Surrogate-model predictions

* film of ScAl3(110) [Pm-3m] on PdCoO2(01-15) [R-3m]: estimated r2SCAN+rVV10 ideal work of separation (W_sep) 3.64 J/m^2
* film of Ag(110) [Fm-3m] on CsICl2(01-12) [R-3m]: estimated r2SCAN+rVV10 (remark: this method failed a lab check: work of separation) ideal work of separation (W_sep) 0.43 J/m^2
* film of TaS2(0001) [P63/mmc] on Os(10-11) [P63/mmc]: estimated r2SCAN+rVV10 ideal work of separation (W_sep) 2.14 J/m^2
* P6/mmm FeSn(20-21) on Im-3m W(110): estimated r2SCAN+rVV10 ideal work of separation (W_sep) 3.4 J/m^2
* film of CuSe2(001) [Pnnm] on LiGa(111) [Fd-3m]: estimated r2SCAN+rVV10 ideal work of separation (W_sep) 2.28 J/m^2
* film of BaSrTi2O6(110) [I4mm] [perovskite (100)] on GaP(110) [F-43m]: estimated r2SCAN+rVV10 ideal work of separation (W_sep) 0.63 J/m^2
* film of GeO2(10-10) [P3121] on ScAl3N4(010) [Cm] [wurtzite (11-20)]: estimated r2SCAN+rVV10 ideal work of separation (W_sep) 3.26 J/m^2
* film of Si3N4(10-10) [P63/m] on NaCl(110) [Fm-3m]: estimated r2SCAN+rVV10 ideal work of separation (W_sep) 0.76 J/m^2
* film of AlAs(110) [F-43m] on Ga2AsP(100) [P-4m2] [zincblende (110)]: estimated r2SCAN+rVV10 ideal work of separation (W_sep) 2.02 J/m^2
* Fd-3m MgCu2(111) on P63mc CdSe(10-10): estimated r2SCAN+rVV10 (remark: this method failed a lab check: work of separation) ideal work of separation (W_sep) 1.25 J/m^2
* I4/mcm CuAl2(110) on Cmcm YGe(010): estimated r2SCAN+rVV10 ideal work of separation (W_sep) 2.24 J/m^2
* film of NbAs2(20-1) [C2/m] on In(101) [I4/mmm]: estimated r2SCAN+rVV10 ideal work of separation (W_sep) 1.41 J/m^2
* film of LaH2(111) [Fm-3m] on ScB2(11-20) [P6/mmm]: estimated r2SCAN+rVV10 ideal work of separation (W_sep) 2.01 J/m^2
* Fm-3m Co(110) on Im-3m Li(111): estimated r2SCAN+rVV10 ideal work of separation (W_sep) 2.48 J/m^2
* film of AuSn(0001) [P63/mmc] on Hf3Al3C5(0001) [P63/mmc]: estimated r2SCAN+rVV10 ideal work of separation (W_sep) 2.45 J/m^2
* film of NbB(010) [Cmcm] on Nb(110) [Im-3m]: estimated r2SCAN+rVV10 ideal work of separation (W_sep) 4.39 J/m^2
* film of B13C2(01-12) [R-3m] on Si3Ge(112) [P-4m2] [diamond structure (110)]: estimated r2SCAN+rVV10 (remark: this method failed a lab check: work of separation) ideal work of separation (W_sep) 3.12 J/m^2
* film of TaB2(0001) [P6/mmm] on AcH2(110) [Fm-3m]: estimated r2SCAN+rVV10 ideal work of separation (W_sep) 1.92 J/m^2
* Cmcm SnSe(010) on Fd-3m ZnCr2O4(100): estimated r2SCAN+rVV10 ideal work of separation (W_sep) 1.03 J/m^2
* film of YbHg(111) [Pm-3m] on Ta(110) [Im-3m]: estimated r2SCAN+rVV10 ideal work of separation (W_sep) 2.51 J/m^2
* film of TmIn3(110) [Pm-3m] on NbAs(001) [I41md]: estimated r2SCAN+rVV10 ideal work of separation (W_sep) 2.92 J/m^2
* film of Cu3VS4(110) [P-43m] on Na2PtO2(011) [Immm]: estimated r2SCAN+rVV10 ideal work of separation (W_sep) 0.88 J/m^2
* P63/mmc ZrNi3(0001) on Fm-3m ScS(100): estimated r2SCAN+rVV10 ideal work of separation (W_sep) 1.84 J/m^2
* film of TiSe2(0001) [P-3m1] on TiSi(110) [Pnma]: estimated r2SCAN+rVV10 ideal work of separation (W_sep) 0.88 J/m^2